Neither calculated nor measured, every value below is a machine-learned model's estimate of what the named method would find. Some random noise has been added.

For reference, the estimated HSE06 binding energy (positive if they attract) (between neutral defects) for the Li$_\text{i}$–S$_\text{i}$ pair in copper(I) oxide (Pn-3m, no. 224) is 2.3 eV.
The estimated HSE06 number for the binding energy of the complex (neutral defects, positive = bound) of indium-site copper paired with oxygen-site bromine in bixbyite indium oxide is about 2.7 eV.
The estimated HSE06 pairing energy for neutral defects (energy released on pairing) for the complex formed by sulfur at the oxygen position and an oxygen monovacancy in tetragonal germanium dioxide is 0.40 eV.
Here the E_bind (neutral defects, energy cost of separating the pair) for a vacancy of Sn next to interstitial Li in rutile SnO2 (P42/mnm) is given by estimated HSE06 as 4.4 eV.
The short answer is that the estimated HSE06 binding energy (positive if they attract) (between neutral defects) for Pd in an interstitial position complexed with B in an interstitial position in β-Si3N4 (P63/m, No. 176) is 1.95 eV.
The estimated HSE06 functional places the binding energy of the complex (positive = bound) for neutral pair from neutral constituents for substitutional P on the O site next to substitutional Y on the Al site in theta-Al2O3 at about -0.01 eV.
At the estimated HSE06 level, the E_bind (neutral pair from neutral constituents, positive means attraction) for a defect pair of oxygen-site phosphorus and a lithium interstitial defect in ordered Hf0.5Zr0.5O2 (Pc, monoclinic, atomically ordered alloy) is 2.51 eV.
If estimated HSE06 is used for the phosphorus–bromine complex (P_Hf–Br_O) in ferroelectric orthorhombic HfO2, the resulting binding energy (> 0 is attractive) for neutral pair from neutral constituents is 2.24 eV.
System: a Bi substitutional on Ce next to a P substitutional on Ce in ceria (CeO<sub>2</sub>) (Fm-3m); functional: estimated HSE06; binding energy (positive if they attract) (between neutral defects): 2.4 eV.
Checked the estimated HSE06 binding energy (positive if they attract) (between neutral defects) for a defect pair of a substitutional O impurity at the S site and a C interstitial defect in 2H-WS₂ (P6₃/mmc) and got 0.9 eV.
In the estimated HSE06 description of Bi on Ga's site next to interstitial F in zinc-blende GaSb (F-43m), the pair binding energy for neutral defects (> 0 is attractive) is 1.5 eV.
Checked the estimated HSE06 pairing energy (neutral pair from neutral constituents, positive if bound) for the complex formed by a Sn-on-In substitution and a F interstitial defect in cubic In2O3 and got about 2.34 eV.
Next is Ni on Zn's site next to interstitial F in zinc-blende ZnSe (F-43m), where estimated HSE06 puts the binding energy (positive if they attract) (between neutral defects) at 2.6 eV.
